Learned estimates of DFT results for known or invented materials (not simulated directly).

Crystal & Symmetry & Case & Theory & Remark & Result \\
\hline
monoclinic BaGa$_{2}$Au$_{3}$O$_{6}$(110) slab & C2/m & - & ML-r²SCAN & - & workfunction 4.27 eV \\
orthorhombic Zn$_{2}$VN$_{3}$ & Cmc2$_{1}$ & S incorporated on the N sublattice, at the defect's most favorable μ limit & ML-r2SCAN with HSE06 band edges & further charges may be stable & formation energy ΔE$_{f}$ with the Fermi level at the center of the bandgap 1.24 eV \\
cubic Co$_{10}$AlNi$_{3}$ & Fm$\bar{3}$m & - & ML-r²SCAN & - & bulk modulus B$_{0}$ 203 GPa \\
Ba–Te–Se glass (21 at.% Ba, 62 at.% Te and 17 at.% Se) & - & - & ML-r2SCAN with HSE06's shift & a learned potential made the glass; this method failed a lab check & estimated optical band gap (Tauc) 1.02 eV \\
BaSb2F12 & P-1 & B on Sb's site & ML-HSE06 & further charges may be stable & E(−/0) - E$_{VBM}$ 3.10 eV \\
AgTl2FeF6 & Fm-3m & (111) surface & ML-r²SCAN & - & surface energy per unit area 0.30 J m-2 \\
cubic La$_{2}$O$_{3}$(110)/tetragonal CuInS$_{2}$(101) heterojunction & - & - & ML-r2SCAN+rVV10 with HSE06 band edges & - & barrier height for holes going from La$_{2}$O$_{3}$ to CuInS$_{2}$ -1.45 eV \\
cubic Sc$_{2}$RhSb & Fm$\bar{3}$m & - & ML-r²SCAN & - & ω$_{p}$ 3.78 eV \\
RbPbMnCl6 & P1 & - & ML-HSE06 & - & estimated energy band gap 1.74 eV \\
Nb(110) on NbN(110) (rock salt structure) & - & - & ML-r2SCAN+rVV10 & this method failed a lab check & ideal work of separation (W$_{sep}$) 4.22 J m-2 \\
triclinic Pd$_{2}$PtCu$_{4}$ & P$\bar{1}$ & - & ML-r²SCAN & - & rigidity modulus 55 GPa \\
Sc3RhC4 & C2/m & (001) surface & ML-r2SCAN+rVV10 & - & surface energy per unit area 2.15 J m-2 \\